Machine-learning estimates (not first-principles results)

Calculations on amorphous Fe69W12B19 with ML-r²SCAN (remark: a learned potential made the glass) yield a mass density of 9.39 g/cm3. With ML-r2SCAN+rVV10, we obtain for 55.1SiO2–24.6Ta2O5–20.3P2O5 glass (mol%) (remark: a learned potential made the glass) a mass density of 4.11 g/cm3.